Estimates for ideal, clean interfaces

LiF (100) (Fm3̄m)/P₂O₅ (100) (Pnma) by ML-estimated r²SCAN+rVV10 => ideal work of separation 0.17 J/m²
R32 Ni3S2(10-11) on Fm-3m Cu(111) by ML-estimated r²SCAN+rVV10 => ideal work of separation 1.95 J/m²
Fm-3m Mg2Si(111) on P4/nmm SnO(001) by ML-estimated r²SCAN+rVV10 => ideal work of separation 0.5 J/m²
Hf (101̄1) (P6₃/mmc)/AgAlO₂ (101̄0) (P6₃/mmc) by ML-estimated r²SCAN+rVV10 (remark: this method failed a lab check: work of separation) => ideal work of separation 3.6 J/m²
Be (101̄1) (P6₃/mmc)/CuInS₂ (110) (I4̄2d) by ML-estimated r²SCAN+rVV10 (remark: this method failed a lab check: work of separation) => ideal work of separation 1.28 J/m²
Te (101̄0) (P3₁21)/PbS (100) (Fm3̄m) by ML-estimated r²SCAN+rVV10 => ideal work of separation 0.33 J/m²
AuZn (111) (Pm3̄m)/YAg (111) (Pm3̄m) by ML-estimated r²SCAN+rVV10 => ideal work of separation 3.31 J/m²
LiPd (101̄0) (P6̄m2)/BaNb₄O₆ (001) (P4/mmm) by ML-estimated r²SCAN+rVV10 => ideal work of separation 2.02 J/m²
AuSn (101̄0) (P6₃/mmc)/In (101) (I4/mmm) by ML-estimated r²SCAN+rVV10 => ideal work of separation 1.11 J/m²
YSi₂ (101) (I4₁/amd)/MoB₂ (011̄2) (R3̄m) by ML-estimated r²SCAN+rVV10 => ideal work of separation 2.75 J/m²
CaSnO₃ (101̄4) (R3̄)/CsPbCl₃ (100) (Pm3̄m) by ML-estimated r²SCAN+rVV10 => ideal work of separation 0.93 J/m²
NbP (103) (I4₁md)/Ti₂InN (101̄0) (P6₃/mmc) by ML-estimated r²SCAN+rVV10 => ideal work of separation 1.94 J/m²
ZrB₁₂ (111) (Fm3̄m)/Na₂S (111) (Fm3̄m) by ML-estimated r²SCAN+rVV10 (remark: this method failed a lab check: work of separation) => ideal work of separation 0.69 J/m²
Ti₃AlN (111) (Pm3̄m)/Pa (110) (I4/mmm) by ML-estimated r²SCAN+rVV10 => ideal work of separation 3.77 J/m²
Nb₂AlC (0001) (P6₃/mmc)/Ti₈C₅ (0001) (R3̄m) by ML-estimated r²SCAN+rVV10 => ideal work of separation 5.98 J/m²
LaPd₃ (111) (Pm3̄m)/CuSe₂ (001) (Pnnm) by ML-estimated r²SCAN+rVV10 => ideal work of separation 2.22 J/m²
CdSnP₂ (101) (I4̄2d)/ZnTe (110) (F4̄3m) by ML-estimated r²SCAN+rVV10 => ideal work of separation 0.63 J/m²
Nb₄N₅ (100) (I4/m)/Zr₂Si (101) (I4/mcm) by ML-estimated r²SCAN+rVV10 => ideal work of separation 3.19 J/m²
MoSi₂ (001) (I4/mmm)/LiNbO₃ (112̄0) (R3c) by ML-estimated r²SCAN+rVV10 (remark: this method failed a lab check: work of separation) => ideal work of separation 1.68 J/m²
Pnma Co2Si(100) on F-43m LiAlGe(110) by ML-estimated r²SCAN+rVV10 (remark: this method failed a lab check: work of separation) => ideal work of separation 3 J/m²
Ca(111) on ZrO2(−111) (baddeleyite structure) by ML-estimated r²SCAN+rVV10 (remark: this method failed a lab check: a work of adhesion's change between two substrates) => ideal work of separation 1.31 J/m²
Fm-3m Fe3Si(111) on I4/mcm KN3(100) by ML-estimated r²SCAN+rVV10 (remark: this method failed a lab check: work of separation) => ideal work of separation 0.92 J/m²
Fd-3m TiW(100) [bcc (100)] on P63/mmc Dy(0001) by ML-estimated r²SCAN+rVV10 => ideal work of separation 3.03 J/m²
Pt (111) (Fm3̄m)/AlAs (111)A (F4̄3m) by ML-estimated r²SCAN+rVV10 (remark: this method failed a lab check: work of separation) => ideal work of separation 2.41 J/m²
Mo (110) (Im3̄m)/BiO₂ (111) (C2/c) by ML-estimated r²SCAN+rVV10 (remark: this method failed a lab check: work of separation) => ideal work of separation 5.69 J/m²
Ti₅Si₃ (0001) (P6₃/mcm)/UO₂F₂ (0001) (R3̄m) by ML-estimated r²SCAN+rVV10 (remark: this method failed a lab check: work of separation) => ideal work of separation 2.27 J/m²
CoSi₂ (111) (Fm3̄m)/CuGaSe₂ (101) (I4̄2d) by ML-estimated r²SCAN+rVV10 (remark: this method failed a lab check: work of separation) => ideal work of separation 1.32 J/m²
BeO (0001)B (P6₃mc)/BaI₂ (001) (Pnma) by ML-estimated r²SCAN+rVV10 => ideal work of separation 0.77 J/m²
R-3c Ni3C(10-14) on Pm-3m TbHg(111) by ML-estimated r²SCAN+rVV10 => ideal work of separation 3.62 J/m²
MoP₂ (010) (Cmc2₁)/Ti₆Ge₅ (110) (Ibam) by ML-estimated r²SCAN+rVV10 => ideal work of separation 2.86 J/m²
CoAl (110)/δ-MoN-type MoN (0001) by ML-estimated r²SCAN+rVV10 (remark: this method has passed no lab check, and failed one on pairs that react) => ideal work of separation 3.46 J/m²
Pnma Ca2Sn(100) on R-3c AlF3(01-12) by ML-estimated r²SCAN+rVV10 => ideal work of separation 0.74 J/m²